Surrogate-model predictions

formula  space group  case  functional  result
monoclinic HfO2  #14  complex of a Ti atom occupying a Hf lattice site and a Ni atom occupying a Hf lattice site  ML-DFT-HSE06  binding energy (positive if they attract) (Ni_Hf(+1) + Ti_Hf(0) → Ni_Hf–Ti_Hf(+1)) 0.14 eV
4H-SiC  -  complex of interstitial N and a Cl atom occupying a C lattice site  ML-estimated DFT-HSE06  binding energy (positive if they attract) (Cl_C(+2) + N_i(-1) → Cl_C–N_i(+1)) 2.05 eV